compound  space group  case  theory  result
Fr2Au  P-3m1  (0001) surface  ML-r²SCAN+rVV10  vacuum work function 1.93 eV
Cu2ZrSe3  C2/m  (010) surface, from the bulk band edges  ML-DFT-r2SCAN  VBM depth below vacuum 5.12 eV